Rough figures, taken from calculations and perturbed at random.

The approximate HSE06 transition level below conduction band (+1/0) for the V(Ga)-Al(Ga) complex in GaN (gallium nitride) is 2.81 eV.
Approximate HSE06 transition level below conduction band (-1/-2) for the Bi(Si)-Au(Si) complex in Si (silicon) (remark: at or just beyond a band edge in HSE06): 0.0 eV.
Our approximate HSE06 estimate of the transition level below conduction band (+4/+3) for C on O's site next to Zr on Si's site in alpha-quartz SiO2 (P3221) (remark: C_O–Zr_Si(+4) has rearranged away from the named sites; C_O–Zr_Si(+4) may not be converged; C_O–Zr_Si(+3) has rearranged away from the named sites; C_O–Zr_Si(+3) may not be converged; the host may rearrange around C_O–Zr_Si(+4); a lower state of C_O–Zr_Si(+4) may be missing) is 7.39 eV.
Going by approximate HSE06, the transition level below conduction band (+1/0) for the La(Hf)-F(O) complex in baddeleyite-type hafnium oxide should be 5.03 eV.
The approximate HSE06 functional places the transition level below conduction band (0/-1) for vanadium (V, which isn't a vacancy) on Si's site in 4H-SiC (P63mc) at about 1.17 eV.
The approximate HSE06 data give the transition level below conduction band (0/-3) for Mg on Ti's site next to N on O's site in anatase TiO2 (I41/amd) as 1.0 eV.
The short answer is that the approximate HSE06 transition level below conduction band (+4/+1) for Ga on Zn's site next to N on O's site in InGaZnO4 (P2/m, an ordered alloy) (remark: Ga_Zn–N_O(+4) may not be converged) is about 2.38 eV.
The approximate HSE06 transition level below conduction band (-1/-2) for the Mg(C)-Be(C) complex in diamond (carbon) is 2.03 eV.
Approximate HSE06 predicts the transition level below conduction band (+2/+1) for the O(i)-Mg(Zn) complex in monoclinic InGaZnO4 (IGZO) (P2/m, chemically ordered alloy) to be about 2.51 eV.
For Ge on Si's site next to Mg on Si's site in β-Si3N4 (P63/m), the approximate HSE06 transition level below conduction band (0/-1) is 5.38 eV.
For the H(i)-Al(Zr) complex in monoclinic zirconia, the approximate HSE06 transition level below conduction band (+1/0) is 5.06 eV.
Estimated transition level below conduction band (-1/-2) for Nb on Mo's site next to P on S's site in 2H-MoS2 (P63/mmc) (approximate HSE06): about 0.5 eV.
